Machine-learning estimates, not calculations

## Hf (0001)/HfTe3 (001) junction
ML-predicted r2SCAN+rVV10 results
work of separation W_sep: 2.4 J m⁻²

## HoN (100)/LiBr (100) junction
ML-predicted r2SCAN+rVV10 results
work of separation W_sep: 0.4 J m⁻²

## Pa-3 PtP2(100) on P4/nmm PrOI(001)
ML-predicted r2SCAN+rVV10 results
work of separation W_sep: 0.4 J m⁻²

## monoclinic MoTe2 (001)/Ta2N (11-2-1) junction
ML-predicted r2SCAN+rVV10 results
work of separation W_sep: 1.3 J m⁻²

## Ru5Si3 (010)/Ba3SnO (110) junction
ML-predicted r2SCAN+rVV10 results
work of separation W_sep: 1.8 J m⁻²

## Cu3NbSe4 (110)/NaCl (110) junction
ML-predicted r2SCAN+rVV10 results
work of separation W_sep: 0.6 J m⁻²

## TaRu (111)/TiW (110) [bcc (110)] junction
ML-predicted r2SCAN+rVV10 results
work of separation W_sep: 4.9 J m⁻²

## Ti2AlN (0001)/RbYS2 (0001) junction
ML-predicted r2SCAN+rVV10 results
remark: this method failed a lab check: work of separation
work of separation W_sep: 0.27 J m⁻²

## Nb (110)/VRh3 (111) junction
ML-predicted r2SCAN+rVV10 results
work of separation W_sep: 5.01 J m⁻²

## Rb2P3 (111)/cubic CdS (100) junction
ML-predicted r2SCAN+rVV10 results
work of separation W_sep: 0.64 J m⁻²

## Pnma Ir3Si4(100) on P6322 Ni3N(10-11)
ML-predicted r2SCAN+rVV10 results
work of separation W_sep: 4.39 J m⁻²

## Sc5Ge3 (10-10)/Re (10-10) junction
ML-predicted r2SCAN+rVV10 results
work of separation W_sep: 3.98 J m⁻²

## SrPd2 (110)/NiAl (110) junction
ML-predicted r2SCAN+rVV10 results
work of separation W_sep: 2.78 J m⁻²

## PdS2 (001)/CaCN2 (01-12) junction
ML-predicted r2SCAN+rVV10 results
work of separation W_sep: 0.4 J m⁻²

## R-3m PdCoO2(01-12) on P42/mnm IrO2(100)
ML-predicted r2SCAN+rVV10 results
work of separation W_sep: 2.08 J m⁻²

## Nb (110)/BaAg5 (11-21) junction
ML-predicted r2SCAN+rVV10 results
work of separation W_sep: 2.34 J m⁻²

## Pnma Ni3B(010) on Fm-3m YH2(110)
ML-predicted r2SCAN+rVV10 results
work of separation W_sep: 2.9 J m⁻²

## TaNi2 (110)/Bi2O2Te (101) junction
ML-predicted r2SCAN+rVV10 results
remark: this method failed a lab check: work of separation
work of separation W_sep: 2.02 J m⁻²

## Ti3Se4 (10-10)/CdZnTe2 (112) [zincblende (110)] junction
ML-predicted r2SCAN+rVV10 results
remark: this method failed a lab check: work of separation
work of separation W_sep: 0.69 J m⁻²

## Ir2Si (001)/LiF (100) junction
ML-predicted r2SCAN+rVV10 results
remark: this method failed a lab check: work of separation
work of separation W_sep: 0.33 J m⁻²

## Cmcm Sr3Sn2O7(100) on P-43m Cu3VSe4(100)
ML-predicted r2SCAN+rVV10 results
work of separation W_sep: 0.95 J m⁻²

## Ir (111)/PtSi (011) interface
ML-predicted r2SCAN+rVV10 results
remark: this method has passed no lab check, and failed one on pairs that react
work of separation W_sep: 3.58 J m⁻²

## Ir (001)/HfN (110) interface
ML-predicted r2SCAN+rVV10 results
remark: this method has passed no lab check, and failed one on pairs that react
work of separation W_sep: 5.27 J m⁻²

## Cu (110)/TiAl3 (101) junction
ML-predicted r2SCAN+rVV10 results
work of separation W_sep: 3.68 J m⁻²

## Ti5Si4 (101)/CdAs2O6 (10-10) junction
ML-predicted r2SCAN+rVV10 results
remark: this method failed a lab check: work of separation
work of separation W_sep: 3.96 J m⁻²

## LaMg (110)/Gd2BiO2 (001) junction
ML-predicted r2SCAN+rVV10 results
work of separation W_sep: 2.39 J m⁻²

## P4/nmm InBi(001) on R-3m RbSmS2(0001)
ML-predicted r2SCAN+rVV10 results
remark: this method failed a lab check: work of separation
work of separation W_sep: 0.21 J m⁻²

## Cu(111) on C(110) (diamond structure)
ML-predicted r2SCAN+rVV10 results
remark: this method failed its lab check
work of separation W_sep: 3.19 J m⁻²

## MoN (10-10)/cubic C (100) junction
ML-predicted r2SCAN+rVV10 results
remark: this method failed a lab check: work of separation
work of separation W_sep: 5.83 J m⁻²

## Y2BiO2 (001)/MoO3 (100) junction
ML-predicted r2SCAN+rVV10 results
remark: this method failed a lab check: work of separation
work of separation W_sep: 3.39 J m⁻²

## ZrB12 (100)/Nb3Al2C (100) junction
ML-predicted r2SCAN+rVV10 results
work of separation W_sep: 4.64 J m⁻²

## MoN (10-10)/ZrSiS (001) junction
ML-predicted r2SCAN+rVV10 results
work of separation W_sep: 0.98 J m⁻²